formula; symmetry; method; remark; result
Hf3ON3Cl; R-3m, rhombohedral; ML-DFT (r2SCAN); -; hole effective mass mh* 1.11 m_e
amorphous Ga27Si11Te62; -; ML-DFT (r2SCAN); a learned potential made the glass; static relative permittivity εr 14.1